# Learned estimates of DFT results (not first-principles results)

crystal, symmetry, system, functional, surface energy σ [J/m²]
Ba3In4O9, "P-31c, no. 163", (10-12)-oriented surface, ML-r²SCAN, 0.95